Learned estimates of DFT results for known or invented materials:

ML-r2SCAN+U+rVV10 run on CsTlRhCl6 [P-1] finished: conduction-band effective mass = 9.2 m_e
ML-r2SCAN+rVV10 run on I4/mmm SrGa4(112) on P-62m SrAs(10-10) (remark: this method failed a lab check) finished: work of separation W_sep = 1.24 J m⁻²
ML-r2SCAN run on AuSc4Se2S [P2/m], (001) slab finished: surface energy γ = 1.01 J m⁻²
ML-r2SCAN+rVV10 with HSE06 band edges run on arsenic trisulfide [P-1], substitutional N impurity at the S site (remark: further charges may be stable) finished: ε(0/-1) − Ev = 0.84 eV
ML-r2SCAN+U run on ZnCoP2O7 [P-1] finished: effective mass (holes) = 14.7 m_e
ML-r2SCAN with HSE06 band edges run on TaRh3/6H-SiC (0001) interface (remark: this method failed a lab check) finished: Schottky barrier height for electrons = 1.50 eV
ML-r2SCAN+rVV10 run on amorphous Ge11Si13Sb5Te71 (remark: a learned potential made the glass) finished: gravimetric density = 5.09 g/cm³
ML-HSE06 run on AgGdSiO4 [Pnma] finished: predicted energy band gap = 3.86 eV
ML-r2SCAN run on AcNpO4 [C2/c], (11-1) slab finished: surface energy γ = 0.86 J m⁻²
ML-r2SCAN run on crystalline TiMo on amorphous HfSiO4 (remark: a learned potential made the glass) finished: unrelaxed W_sep = 2.74 J m⁻²
ML-r2SCAN+rVV10 run on cobalt disilicide (110)/ML α-In2Se3 (octahedral indium down) contact finished: unrelaxed work of adhesion = 2.01 J m⁻²
ML-r2SCAN run on Dy3ClC [Pm-3m] finished: modulus of elasticity in shear = 50 GPa
ML-r2SCAN+D3 run on amorphous Sb38Se62 (remark: a learned potential made the glass) finished: E_form = -0.18 eV per atom
ML-r2SCAN run on Zr2Ti9Mo2Au4 [P1] finished: bulk modulus = 143 GPa
ML-DD-RSH-CAM run on Mg2HfO4 [C2/m], substitutional Ni impurity at the Mg site (remark: further charges may be stable) finished: ε(0/-1) − Ev = 6.12 eV
ML-r2SCAN with HSE06's shift run on amorphous 84.6SiO2–9.9P2O5–5.5CaO (mol%) (remark: a learned potential made the glass; this method failed a lab check) finished: predicted Tauc-plot optical bandgap = 7.58 eV
ML-r2SCAN run on amorphous SiO2/HfO2 with a mixed-oxide dipole layer (75% Sn, 25% Ge) (remark: a learned potential made the glass; this method failed a lab check; the HfO2 is largely crystalline) finished: threshold voltage shift = -0.036 V
ML-HSE06, on the structure from r2SCAN run on KLaMo2O8 [P-3m1] finished: ion-clamped dielectric constant from the HSE06 hybrid functional = 2.75
ML-r2SCAN run on aluminum orthoborate [Pnma] finished: r2SCAN high-frequency relative permittivity = 3.04
ML-r2SCAN run on LiZn2GaS4 [I-42m], pair of Li_Zn and Zn_Li antisite defects, charge: 0 finished: formation energy of a pair of neighbouring anti-site defects = 0.47 eV
ML-r2SCAN+rVV10 run on P63/mmc Ru(10-10) on R-3 SbI3(0001) (remark: this method failed a lab check) finished: work of separation W_sep = 1.48 J m⁻²
ML-r2SCAN+rVV10 run on nickel monosilicide (111) (MnP structure)/platinum (111) interface (remark: this method failed a lab check) finished: work of separation W_sep = 4.11 J m⁻²
ML-HSE06 run on HgCdSiO4 [Cmcm] finished: predicted energy band gap = 2.55 eV
ML-r2SCAN run on Mg2Mn3Ni3H4N4 [C2] finished: bulk modulus = 97 GPa